Estimates for ideal, clean interfaces

a Nb3Ge(100)/ZrSi(010) stack was studied in ML-predicted r2SCAN+rVV10, where its work per unit area to separate the interface into two free surfaces equals 3.9 J m-2.
P6/mmm LaCu2(10-11) on Fddd RuGa2(111) was studied in ML-predicted r2SCAN+rVV10 (remark: this method failed a lab check: work of separation), where its work per unit area to separate the interface into two free surfaces equals 2.5 J m-2.